Estimates for ideal, clean interfaces

Within ML-estimated r2SCAN+rVV10, I4/mcm Mo5Ge3(100) on Pm-3m TiRu(100) is found to have a work of separation of 3.47 J/m².

TiN(001) on ZrO2(001) (tetragonal zirconia structure) was studied in ML-estimated r2SCAN+rVV10 (remark: this method failed a lab check: a work of adhesion's change between two substrates), where its work of separation equals 1.02 J/m².